Rh host with F solute at T = 500 K by ML-r2SCAN => free energy change per solute atom on segregation from the bulk to grain boundaries -1.42 eV
NaScTe2 in R-3m, (10-14) surface by ML-r2SCAN => E_vac − E_VBM 4.96 eV
Er₂NiO₄ in Cmcm, No. 63, oxygen self-interstitial, under the most favorable growth conditions for the defect by ML-r2SCAN with HSE06 band edges (remark: further charges may be stable) => defect formation energy at mid-gap 1.42 eV
F₈K₂LaTl in P2/m, No. 10, lanthanum antisite on the potassium site by ML-HSE06 (remark: further charges may be stable) => (0/-) acceptor level above the valence band 4.62 eV
a-Al₀.₅₃Ti₀.₃₆Y₀.₁₁O₁.₆₈ by ML-r2SCAN+rVV10 (remark: a learned potential made the glass) => material density 3.75 g/cm³
Hg0.0625Mg0.9375S/Hg0.1875Zn0.5625Mg0.25S on Ge(110) by ML-HSE06+SOC (remark: this method failed a lab check) => Ev(Hg₀.₀₆₂₅Mg₀.₉₃₇₅S) - Ev(Hg₀.₁₈₇₅Zn₀.₅₆₂₅Mg₀.₂₅S) -0.70 eV
In₀.₉₃₇₅Al₀.₀₆₂₅As₀.₉₃₇₅Sb₀.₀₆₂₅/In₀.₇₅Al₀.₁₈₇₅Ga₀.₀₆₂₅P interface, coherently strained to (001)-oriented Al₀.₇₅Ga₀.₂₅Sb by ML-HSE06+SOC (remark: this method failed a lab check) => Ev(In₀.₉₃₇₅Al₀.₀₆₂₅As₀.₉₃₇₅Sb₀.₀₆₂₅) - Ev(In₀.₇₅Al₀.₁₈₇₅Ga₀.₀₆₂₅P) 0.24 eV
LiNa₂Np₃S₈ in P1, No. 1 by ML-r2SCAN+rVV10 => mh 5.1 m_e
Cd₃Na₂O₁₀Si₃ in C2/c, No. 15, magnesium substituting for sodium by ML-r2SCAN with HSE06 band edges (remark: further charges may be stable) => (0/-) acceptor level above the valence band 4.19 eV
ZnₓCd₁₋ₓSe (x = 0.1875)/AlSb interface, coherently strained to (001)-oriented ZnSe₀.₂₅Te₀.₇₅ by ML-HSE06+SOC (remark: this method failed a lab check) => Ev(Zn₀.₁₈₇₅Cd₀.₈₁₂₅Se) - Ev(AlSb) -1.30 eV
Ti₂N–GaAs(001) interface by ML-r2SCAN with HSE06 band edges (remark: this method failed a lab check) => electron injection barrier 0.61 eV
MoNSc (001) in P4/nmm, No. 129 by ML-r2SCAN => r²SCAN ΔE_ads(N) 1.06 eV
Rh host with Ta solute at T = 600 K by ML-r2SCAN => free energy change per solute atom on segregation from the bulk to grain boundaries -0.19 eV
Sr4MgP3Pd4 in Cmmm by ML-r2SCAN => bulk resistivity at room temperature 32.3 μΩ·cm
a-Hf₀.₄₃N₀.₃₅C₀.₂₂ (density 2.938 g/cm³) by ML-r2SCAN+rVV10 (remark: a learned potential made the glass) => formation energy relative to the pure elements -1.19 eV atom⁻¹
a-Ta₀.₆₈Pb₀.₁₇Al₀.₁₅O₂.₁ by ML-r2SCAN+rVV10 (remark: a learned potential made the glass) => material density 7.26 g/cm³
sodium fluoride (NaF) in F4̄3m, No. 216, fluorine vacancy defect by ML-r2SCAN with HSE06 band edges (remark: further charges may be stable) => (+/0) donor level above the valence band 6.18 eV
Fe₄MoSc₃ (112̄0) in R3̄m, No. 166 by ML-r2SCAN => WF 3.87 eV
Co₂CrCuMo₂O₁₂Sr₂ (001) in P2₁, No. 4 by an ML model of the study of adsorption in HSE06 (starting from r2SCAN's structures) => H adsorption energy (HSE06) -0.68 eV
Ag₃Ca₂Mg₂₇Zn₈ (011̄2) in P3m1, No. 156 by ML-r2SCAN => WF 3.67 eV
MoIr₃–ZnTe(110) interface by ML-r2SCAN => specific interfacial energy 1.64 J/m^2
CdGeN2 in I-42d, N on Ge's site by ML-r2SCAN with HSE06 band edges (remark: further charges may be stable) => (+/0) donor level above the valence band 1.90 eV
Bi in Cmce, dilute Cu solute by ML-r2SCAN+rVV10 => solution enthalpy referenced to the pure solute element 1.09 eV
Al₅As₂FeSb₄Sr in P4̄m2, No. 115, carbon substituting for arsenic, under the most favorable growth conditions for the defect by ML-r2SCAN with HSE06 band edges (remark: further charges may be stable) => defect formation energy at mid-gap 1.79 eV